Rough figures, taken from calculations and perturbed at random.

The complex binding energy for neutral pair from neutral constituents (energy cost of separating the pair) that approximate HSE06 assigns to the O(i)–Si(In) center in cubic In2O3 is about 1.5 eV.
For the V(In)–Be(Ga) center in CuAu-I ordered InGaAs2 (P-4m2, ordered mixed crystal) (remark: Be_Ga–v_In(0) can rearrange into a lower defect; the host may rearrange around Be_Ga–v_In(0); Be_Ga–v_In can rearrange into a lower defect; v_In can rearrange into a lower defect), the complex binding energy for neutral pair from neutral constituents (energy cost of separating the pair) at the approximate HSE06 level of theory is about 0.7 eV.
The table lists the approximate HSE06 complex binding energy for neutral pair from neutral constituents (energy cost of separating the pair) for the Se(Si)–As(Si) center in diamond cubic Si as 0.17 eV.
In this work, the complex binding energy for neutral pair from neutral constituents (energy cost of separating the pair) for the Mg(Si)–F(C) center in 4H-SiC at the approximate HSE06 level is 5.75 eV.
Next is In on Ga's site next to N on As's site in zinc-blende GaAs (F-43m), where approximate HSE06 puts the complex binding energy for neutral pair from neutral constituents (energy cost of separating the pair) at -0.12 eV.
The complex binding energy for neutral pair from neutral constituents (energy cost of separating the pair) that approximate HSE06 assigns to As on Si's site next to B on Si's site in zinc-blende SiGe (F-43m, an ordered alloy) (remark: As_Si–B_Si(0) can rearrange into a lower defect; B_Si(-1) can rearrange into a lower defect) is 1.70 eV.
Note that the approximate HSE06 complex binding energy for neutral pair from neutral constituents (energy cost of separating the pair) for the Zr(Hf)–Y(Hf) center in monoclinic HfO2 (P21/c) is about -0.4 eV.
The entry for the Ga(Mg)–Al(Mg) center in rock-salt MgO records the approximate HSE06 complex binding energy for neutral pair from neutral constituents (energy cost of separating the pair) as 1.0 eV.
Note that the approximate HSE06 complex binding energy for neutral pair from neutral constituents (energy cost of separating the pair) for the V(Zn)–Li(Zn) center in InGaZnO4 (P2/m, ordered mixed crystal) (remark: the host may rearrange around Li_Zn–v_Zn(0); the host may rearrange around v_Zn(0)) is 1.07 eV.
The table lists the approximate HSE06 complex binding energy for neutral pair from neutral constituents (energy cost of separating the pair) for interstitial H next to interstitial O in monoclinic HfO2 (P21/c) as 2.92 eV.
For the Ge(Si)–C(N) center in beta-Si3N4 (P63/m), approximate HSE06 gives the complex binding energy for neutral pair from neutral constituents (energy cost of separating the pair) as -0.22 eV.
Property: complex binding energy for neutral pair from neutral constituents (energy cost of separating the pair); system: the Si(i)–As(Si) center in diamond cubic Si (remark: As_Si–Si_i(0) has rearranged away from the named sites); approximate HSE06 value: about 1.0 eV.
We report the approximate HSE06 complex binding energy for neutral pair from neutral constituents (energy cost of separating the pair) for the Cu(i)–B(Si) center in Si-I as 1.07 eV.
We consider B on Si's site next to P on Si's site in HfSiO4 (I41/amd), for which the approximate HSE06 complex binding energy for neutral pair from neutral constituents (energy cost of separating the pair) is about 6.2 eV.
Next is the C(P)–C(P) center in ZB InP (remark: the host may rearrange around C_P–C_P(0)), where approximate HSE06 puts the complex binding energy for neutral pair from neutral constituents (energy cost of separating the pair) at about 1.49 eV.
Our approximate HSE06 estimate of the complex binding energy for neutral pair from neutral constituents (energy cost of separating the pair) for the W(Mo)–Cl(S) center in molybdenite (MoS2) (P63/mmc) is -0.23 eV.
